Estimates, from a fitted model

# ML-estimated bandgap [eV]; ML-estimated average atomic volume [Å³]; ML-estimated bulk modulus [gigapascals]
cubic La₂AgBr₇ (Fd3̄m), 4.1 30.2 30.6
AsPCl2, 2.8 27.1 10.6
PbAg₂I₄, 2.2 35.5 14.9
BiGdS₃, 1.1 23.6 60
BaNaO4P, 7.1 13.96 65
Mg₀.₈₈Ba₀.₁₂Se, 3.5 24.2 51
Cr2Sb4S9, 1.1 21.7 33.2
AsAl₀.₀₇Ga₀.₉₃, 1.5 22.6 74
CsNa0.1Sb0.9, 0.65 45.7 13.4
Ba0.2Sr1.8ZnWO6, 3.7 12.68 140
Cs2NaEuBr6, 2.6 36.9 16.2
Nd2S2.94O0.06, 2.7 23.3 82
TiCo₀.₉₆Ni₀.₀₄O₃, 2.3 10.27 181
Cu1.92Zn0.98Ge0.045Mn0.135Si0.85Se4, 2.1 21.5 73
Ga₂Na₂SiS₆, 3.6 22.7 29.2
Al₀.₈₆Ga₀.₁₄Sb₀.₄₄As₀.₅₆, 1.5 25.3 66
SeS₀.₆₂PtO₀.₃₈, 0.9 19.02 54
AgInCd₂S₄, 1.9 24.7 55
Pr₃GeAsO₉, 4.5 13.74 129
BaGdAsO, 1.2 24.5 62
K₀.₇Na₀.₃NbO₃, 3.4 13.01 137
Li₀.₅₈₂K₀.₀₁₈Sn₂As₂, 0.75 25.4 41.2
Ba₀.₃Sr₀.₇NaB₅O₉, 4.6 11.53 43.0
Li1.95Cu0.05SnS3, 2.5 21.8 34.6